Surrogate-model predictions

* 4H-SiC in P63mc, Ga on Si's site next to vanadium (V, which isn't a vacancy) on Si's site: ML-predicted HSE06 hybrid DFT E<sub>b</sub> (energy released on pairing) for (Ga<sub>Si</sub>-vanadium<sub>Si</sub>)′′ formed from Ga<sub>Si</sub>′ + vanadium<sub>Si</sub>′ -0.48 eV
* monoclinic HfO<sub>2</sub> in P2<sub>1</sub>/c, C–Nb defect pair (C<sub>i</sub>–Nb<sub>Hf</sub>): ML-HSE06 hybrid DFT E<sub>b</sub> (energy released on pairing) for (Nb<sub>Hf</sub>-C<sub>i</sub>)<sup>•••</sup> formed from Nb<sub>Hf</sub><sup>•</sup> + C<sub>i</sub><sup>••</sup> 0.06 eV
* beta-Ga2O3 in C2/m, Hf on Ga's site next to interstitial Cr: surrogate HSE06 hybrid DFT E<sub>b</sub> (energy released on pairing) for (Hf<sub>Ga</sub>-Cr<sub>i</sub>)<sup>•••</sup> formed from Hf<sub>Ga</sub><sup>•</sup> + Cr<sub>i</sub><sup>••</sup> -0.83 eV
* zircon-type HfSiO<sub>4</sub>, Y–Al defect pair (Y<sub>Hf</sub>–Al<sub>Hf</sub>): estimated HSE06 hybrid DFT E<sub>b</sub> (energy released on pairing) for neutral pair from neutral constituents 0.87 eV
* InP, K–Cd defect pair (K<sub>i</sub>–Cd<sub>In</sub>): ML-predicted HSE06 hybrid DFT E<sub>b</sub> (energy released on pairing) for Fermi level at the conduction band minimum 0.45 eV
* wurtzite BeO in P63mc, interstitial Cu next to interstitial N: ML-estimated HSE06 hybrid DFT E<sub>b</sub> (energy released on pairing) for (Cu<sub>i</sub>-N<sub>i</sub>)<sup>•</sup> formed from Cu<sub>i</sub><sup>•</sup> + N<sub>i</sub><sup>×</sup> 1.69 eV
* 2H-WS<sub>2</sub> in P6<sub>3</sub>/mmc, Cl–In defect pair (Cl<sub>i</sub>–In<sub>W</sub>): ML-predicted HSE06 hybrid DFT E<sub>b</sub> (energy released on pairing) for (In<sub>W</sub>-Cl<sub>i</sub>)′ formed from In<sub>W</sub>′′ + Cl<sub>i</sub><sup>•</sup> 1.35 eV
* theta-Al<sub>2</sub>O<sub>3</sub>, vacancy–Sc defect pair (Va<sub>Al</sub>–Sc<sub>Al</sub>): surrogate HSE06 hybrid DFT E<sub>b</sub> (energy released on pairing) for (Sc<sub>Al</sub>-Va<sub>Al</sub>)′′ formed from Sc<sub>Al</sub><sup>×</sup> + Va<sub>Al</sub>′′ 0.13 eV
* monoclinic ZrO2 in P21/c, Ca on Zr's site next to interstitial O: surrogate HSE06 hybrid DFT E<sub>b</sub> (energy released on pairing) for Fermi level at the conduction band minimum -0.32 eV
* monoclinic ZnGaInO<sub>4</sub> in P2/m, Be–Mn defect pair (Be<sub>i</sub>–Mn<sub>Ga</sub>), ordered mixed crystal: ML-estimated HSE06 hybrid DFT E<sub>b</sub> (energy released on pairing) for neutral pair from neutral constituents 0.19 eV
* 2H-MoS<sub>2</sub> in P6<sub>3</sub>/mmc, Fe–Cl defect pair (Fe<sub>Mo</sub>–Cl<sub>S</sub>): estimated HSE06 hybrid DFT E<sub>b</sub> (energy released on pairing) for neutral pair from neutral constituents 0.14 eV
* α-quartz SiO2 in P3221, P on O's site next to Sn on Si's site: estimated HSE06 hybrid DFT E<sub>b</sub> (energy released on pairing) for (P<sub>O</sub>-Sn<sub>Si</sub>)<sup>•••</sup> formed from P<sub>O</sub><sup>•••</sup> + Sn<sub>Si</sub><sup>×</sup> 2.89 eV
* tetragonal SnO, S–Mn defect pair (S<sub>O</sub>–Mn<sub>Sn</sub>): ML-estimated HSE06 hybrid DFT E<sub>b</sub> (energy released on pairing) for (Mn<sub>Sn</sub>-S<sub>O</sub>)<sup>×</sup> formed from Mn<sub>Sn</sub><sup>×</sup> + S<sub>O</sub><sup>×</sup> 0.13 eV
* C in Fd-3m, Nb on C's site next to P on C's site: ML-predicted HSE06 hybrid DFT E<sub>b</sub> (energy released on pairing) for (Nb<sub>C</sub>-P<sub>C</sub>)<sup>••</sup> formed from Nb<sub>C</sub><sup>•</sup> + P<sub>C</sub><sup>•</sup> -2.24 eV
* rhombohedral perovskite AlLaO<sub>3</sub>, Cl–vacancy defect pair (Cl<sub>i</sub>–Va<sub>La</sub>): ML-HSE06 hybrid DFT E<sub>b</sub> (energy released on pairing) for (Va<sub>La</sub>-Cl<sub>i</sub>)′′′′ formed from Va<sub>La</sub>′′′ + Cl<sub>i</sub>′ 0.41 eV
* zircon-type ZrSiO<sub>4</sub>, P–Ni defect pair (P<sub>Si</sub>–Ni<sub>Si</sub>): ML-HSE06 hybrid DFT E<sub>b</sub> (energy released on pairing) for (Ni<sub>Si</sub>-P<sub>Si</sub>)′′′ formed from Ni<sub>Si</sub>′′ + P<sub>Si</sub>′ -0.08 eV